# Properties predicted by machine learning for possibly hypothetical materials (not simulated directly)

Task: estimate the ML-DFT-HSE06 result for the (010) surface plane of Ge6Mo2NiO15Si [#8] (from the bulk band edges).
Answer: valence band maximum below the vacuum level 6.25 eV